Values estimated by a neural network for real and hypothetical materials (not first-principles results)

[ML-r²SCAN+rVV10 shifted to the HSE06 gap] OsK2Br6 in No. 139: ideal solar cell efficiency η (thickness L = 0.5 μm, direct absorption) = 16.0 %
[ML-r²SCAN+rVV10 shifted to the HSE06 gap] Sn6H5CuNiS in No. 19: ideal solar cell efficiency η (thickness L = 0.5 μm, direct absorption) = 20.2 %
[ML-r²SCAN shifted to the HSE06 gap] BaRaAl8O14 in C2/c: ideal solar cell efficiency η (thickness L = 0.5 μm, direct absorption) = 0.0 %
[ML-r²SCAN+rVV10 shifted to the HSE06 gap] CsCu2Y3Te6 in C2/m: ideal solar cell efficiency η (thickness L = 0.5 μm, direct absorption) = 14.5 %
[ML-r²SCAN+rVV10 shifted to the HSE06 gap] CsGeICl2 in No. 62: ideal solar cell efficiency η (thickness L = 0.5 μm, direct absorption) = 15.4 %
[ML-r²SCAN+rVV10 shifted to the HSE06 gap] CdZn2Se3 in No. 36: ideal solar cell efficiency η (thickness L = 0.5 μm, direct absorption) = 18.6 %
[ML-r²SCAN+rVV10 shifted to the HSE06 gap] Te7H14BiNO2S2 in No. 4: ideal solar cell efficiency η (thickness L = 0.5 μm, direct absorption) = 21.0 %
[ML-r²SCAN shifted to the HSE06 gap] ThTl3F7 in No. 63: ideal solar cell efficiency η (thickness L = 0.5 μm, direct absorption) = 0.0 %